Machine-learning estimates, not calculations

{"compound": "tetragonal SrTiO3", "space_group": "I4/mcm", "system": "Ag on Ti's site next to Ti on O's site", "method": "ML-estimated HSE06 hybrid DFT", "binding energy (energy released on pairing) for neutral defects [eV]": 6.47}
{"compound": "hexagonal lanthanum(III) oxide", "system": "F at the O position complexed with interstitial Cr", "method": "ML-predicted HSE06 hybrid DFT", "remark": "shallow levels aren't counted", "triple donor level (3+/2+) above Ev [eV]": 2.68}
{"compound": "3C-silicon carbide", "space_group": "F-43m, No. 216", "system": "Fe at the C position complexed with interstitial F", "method": "ML-predicted HSE06 hybrid DFT", "binding energy (energy released on pairing) for Fe_C^0 + F_i^- -> (Fe_C-F_i)^- [eV]": 0.84}
{"compound": "baddeleyite-type hafnium dioxide", "system": "Nb at the Hf position complexed with Ta at the Hf position", "method": "ML-HSE06 hybrid DFT", "remark": "shallow levels aren't counted", "acceptor level (0/-) above Ev [eV]": 4.75}
{"compound": "hexagonal gallium(III) nitride", "system": "Mn at the Ga position complexed with interstitial C", "method": "surrogate HSE06 hybrid DFT", "remark": "shallow levels aren't counted", "double donor level (2+/+) below Ec [eV]": 2.56}
{"compound": "3C-gallium(III) phosphide", "system": "Si at the Ga position complexed with interstitial Cr", "method": "estimated HSE06 hybrid DFT", "remark": "shallow levels aren't counted", "donor level (+/0) above Ev [eV]": 1.86}
{"compound": "monoclinic gallia", "system": "W at the Ga position complexed with interstitial Co", "method": "estimated HSE06 hybrid DFT", "binding energy (energy released on pairing) for W_Ga^+ + Co_i^2+ -> (W_Ga-Co_i)^3+ [eV]": -0.86}
{"compound": "diamond-cubic silicon", "space_group": "Fd-3m, No. 227", "system": "migration of the Cr interstitial, 2+ charge state", "method": "surrogate r2SCAN meta-GGA", "migration barrier [eV]": 0.78}
{"compound": "zinc blende SiGe", "system": "P at the Si position complexed with Pt at the Si position, alloy in an ordered configuration", "method": "ML-HSE06 hybrid DFT", "binding energy (energy released on pairing) for P_Si^+ + Pt_Si^2- -> (P_Si-Pt_Si)^- [eV]": 0.59}
{"compound": "monoclinic ZrO2", "space_group": "P21/c", "system": "vacancy of O next to interstitial F", "method": "ML-predicted HSE06 hybrid DFT", "remark": "shallow levels aren't counted", "donor level (+/0) below Ec [eV]": 1.03}
{"compound": "ceria (CeO2)", "space_group": "Fm-3m", "system": "Be on Ce's site next to Na on Ce's site", "method": "ML-HSE06 hybrid DFT", "remark": "shallow levels aren't counted", "transition level (3-/4-) above Ev [eV]": 1.88}
{"compound": "zircon-type hafnium orthosilicate", "space_group": "I41/amd, No. 141", "system": "migration of the Ti interstitial, 1+ charge state", "method": "ML-predicted r2SCAN meta-GGA", "migration barrier [eV]": 0.72}
{"compound": "2H-molybdenum(IV) sulfide", "system": "B at the Mo position complexed with interstitial Co", "method": "ML-estimated HSE06 hybrid DFT", "binding energy (energy released on pairing) for neutral defects [eV]": 2.05}
{"compound": "zinc blende aluminum arsenide", "space_group": "F-43m, No. 216", "system": "Zr at the Al position complexed with interstitial Cu", "method": "estimated HSE06 hybrid DFT", "binding energy (energy released on pairing) for Zr_Al^0 + Cu_i^+ -> (Zr_Al-Cu_i)^+ [eV]": 0.34}
{"compound": "alpha-quartz silicon dioxide", "space_group": "P3221, No. 154", "system": "Re at the Si position complexed with interstitial F", "method": "ML-predicted HSE06 hybrid DFT", "binding energy (energy released on pairing) for Re_Si^+ + F_i^- -> (Re_Si-F_i)^0 [eV]": 1.92}
{"compound": "diamond-cubic germanium", "system": "substitutional Bi complexed with substitutional O", "method": "surrogate HSE06 hybrid DFT", "remark": "shallow levels aren't counted", "donor level (+/0) above Ev [eV]": 0.49}
{"compound": "alpha-beryllia", "system": "B at the Be position complexed with Nb at the Be position", "method": "ML-predicted HSE06 hybrid DFT", "remark": "shallow levels aren't counted", "double donor level (2+/+) above Ev [eV]": 5.8}
{"compound": "beta-Si3N4", "space_group": "P63/m", "system": "Cd on Si's site next to Re on Si's site", "method": "ML-predicted HSE06 hybrid DFT", "binding energy (energy released on pairing) for Cd_Si^- + Re_Si^+ -> (Cd_Si-Re_Si)^0 [eV]": 1.79}
{"compound": "zinc-blende ZnSe", "space_group": "F-43m", "system": "P on Zn's site next to interstitial Be", "method": "ML-predicted HSE06 hybrid DFT", "remark": "shallow levels aren't counted", "transition level (3+/+) above Ev [eV]": 0.59}
{"compound": "zinc blende gallium(III) arsenide", "space_group": "F-43m, No. 216", "system": "K at the Ga position complexed with O at the As position", "method": "ML-HSE06 hybrid DFT", "binding energy (energy released on pairing) for K_Ga^- + O_As^+ -> (K_Ga-O_As)^0 [eV]": 2.04}
{"compound": "rutile SnO2", "space_group": "P42/mnm", "system": "Sb on Sn's site next to interstitial N", "method": "ML-HSE06 hybrid DFT", "binding energy (energy released on pairing) for Sb_Sn^+ + N_i^0 -> (Sb_Sn-N_i)^+ [eV]": 0.07}
{"compound": "wurtzite AlN", "space_group": "P63mc", "system": "Mg on Al's site next to Sc on Al's site", "method": "estimated HSE06 hybrid DFT", "binding energy (energy released on pairing) for Mg_Al^0 + Sc_Al^0 -> (Mg_Al-Sc_Al)^0 [eV]": 0.04}
{"compound": "HZO (HfZrO4)", "space_group": "Pc, No. 7", "system": "Si at the Zr position complexed with interstitial H, alloy in an ordered configuration", "method": "ML-estimated HSE06 hybrid DFT", "binding energy (energy released on pairing) for Si_Zr^0 + H_i^+ -> (Si_Zr-H_i)^+ [eV]": 0.76}
{"compound": "MgO", "space_group": "Fm-3m", "system": "As on Mg's site next to a vacancy of O", "method": "ML-HSE06 hybrid DFT", "remark": "shallow levels aren't counted", "triple donor level (3+/2+) above Ev [eV]": 2.17}